Estimates, from a fitted model

ML-estimated lattice constant c [ångströms]
Sn₇Ir₃Yb (R-3c) = 13.5
Ti₅Ni₀.₃₁Sb₂.₆₉ (I4/mcm) = 5.3
N₅ZnSi₂ (I4/mcm) = 10.8
Cu₄Tm₈Sr₅O₂₁ (I4/m) = 6.1
FeAlO4 (P42/mnm) = 5.1
CdMgPr (P-62m) = 4.44
Fe₂Ba₃O₅F₂ (I4/mmm) = 16.7
Mn₂Ba₂As₂O (P6₃/mmc) = 16.0